Rough figures, taken from calculations and perturbed at random

crystal, space group, system, theory, remark, result
quartz (SiO2), #154, defect pair of a zirconium-on-silicon substitution and a carbon-on-oxygen substitution, approximate DFT-HSE06, the host may rearrange around C_O–Zr_Si(+1), transition level below conduction band (+1/0) 4.39 eV
zinc-blende SiGe, -, "defect pair of a silicon vacancy and a phosphorus-on-germanium substitution, ordered mixed crystal", approximate DFT-HSE06, -, transition level below conduction band (+1/0) 1.48 eV
GaAs, -, defect pair of an indium-on-gallium substitution and gallium on the arsenic site, approximate DFT-HSE06, -, transition level below conduction band (-1/-2) 0.49 eV
m-HfO2, -, defect pair of interstitial nitrogen and a sulfur-on-oxygen substitution, approximate DFT-HSE06, S_O–N_i(+5) can rearrange into a lower defect; S_O–N_i(+5) may not be converged; S_O–N_i(+3) can rearrange into a lower defect; S_O–N_i can rearrange into a lower defect; a level of S_O–N_i may be missing, transition level below conduction band (+5/+3) 4.74 eV